Source of all values: a machine-learned model estimating the named method's output, not calculations or measurements. Some random noise has been added.

The surrogate r²SCAN+rVV10 functional places the relaxed work of adhesion for the Ag(001)/TiN(110) (rock salt structure) boundary decorated with 4.0 atoms/nm² of O (remark: this method has passed no lab check, and failed one on pairs that react) at 1.2 J/m^2.
At the surrogate r²SCAN+rVV10 level, the separation energy per unit area (after relaxation, impurity kept on the side that minimizes the energy) for the NiAl(110)-on-VB(101) (CrB structure) interface carrying N at an areal density of 8.9 nm^-2 (remark: this method has passed no lab check, and failed one on pairs that react) is 2.1 J/m^2.
With exchange and correlation described by surrogate r²SCAN+rVV10, the relaxed work of separation (impurity left on the energetically preferred surface) for Pt(001) on TiSi₂(001) (C54 structure) with 4.3e14 O atoms per square centimetre between them (remark: this method has passed no lab check, and failed one on pairs that react) is 3.98 J/m^2.
With surrogate HSE06 hybrid DFT, the E_bind (positive means attraction) for neutral defects for a pair made of an interstitial cobalt atom and a substitutional antimony impurity at the zinc site (Co(i)–Sb(Zn)) in zinc-blende ZnS is 1.9 eV.
System: a pair made of scandium at an interstitial site and sulfur at an interstitial site in bixbyite In2O3; functional: surrogate HSE06 hybrid DFT; binding energy (positive if they attract) (between neutral defects): about 2.8 eV.
If surrogate r2SCAN meta-GGA is used for one Zr atom in an interstitial position at the boundary between Si(100) and a film of Re (hcp) (remark: an idealized interface), the resulting interface segregation energy (referenced to the dopant inside the semiconductor, negative if the best interface site attracts it) is about -3.58 eV.
